Machine-learning estimates for possibly hypothetical materials (not simulated directly)

ML-GGA-PBEsol run on Ta2V8ZnSnC6 (space group R-3) finished: bulk modulus = 211 GPa
ML-r²SCAN+rVV10 with HSE06 band edges run on vanadium nitride (100)–WSSe monolayer (S side down) interface (remark: this method failed a lab check) finished: electron barrier = 0.2 eV
ML-r²SCAN run on Nb2W6Ga (space group P-3m1), (01-12)-oriented surface finished: work function = 4.6 eV
ML-HSE run on ZnCuSiCO6 (space group Pnma) finished: electronic permittivity = 3.0
ML-r²SCAN run on Ca3Cd7Ga15Sn7N31 (space group P21/c) finished: formation energy = -0.3 eV/atom
ML-r²SCAN run on Al2Y3Mn2 (space group C2/m), (001)-oriented surface finished: surface energy = 1.2 J/m2
ML-r²SCAN+rVV10 run on ZrMo2O7 (space group Cmmm) finished: estimated band gap = 0.0 eV
ML-r²SCAN run on La2RuCuC (space group P4/mmm), (112)-oriented surface finished: surface energy = 1.1 J/m2
ML-r²SCAN run on B-doped Pd at 650 K finished: free energy of segregation to grain boundaries = -0.3 eV
ML-r²SCAN run on In5NiAg4 (space group P4/mmm) finished: shear modulus = 19 GPa
ML-RPBE run on NbMo3O8 (space group P1), (-111)-oriented surface finished: adsorption energy of H by RPBE = -0.3 eV
ML-r²SCAN run on Ca3Zn5Pt4O16 (space group P2), (110) surface finished: surface energy = 1.5 J/m2
ML-r²SCAN+rVV10 run on rhombohedral sodium lutetium sulfide (0001)/hexagonal Hf3Al3C5(0001) interface (remark: this method failed a lab check) finished: work of separation = 0.7 J/m²
ML-r²SCAN run on CaZnIn2 (space group P4mm) finished: formation energy = -0.3 eV/atom
ML-r²SCAN+rVV10 run on cubic ScPd3(111)/orthorhombic Ca3SiO(110) interface (remark: this method failed a lab check) finished: work of separation = 1.9 J/m²
ML-r²SCAN with HSE06 band edges run on GeSi2N4 (space group R-3m), O_N defect (remark: further charges may be stable) finished: transition level above valence band (+1/0) = 3.4 eV